Estimates, from a fitted model

We study UK2V2H2CO8, whose ML-estimated volume per atom is 13.47 Å³ per atom.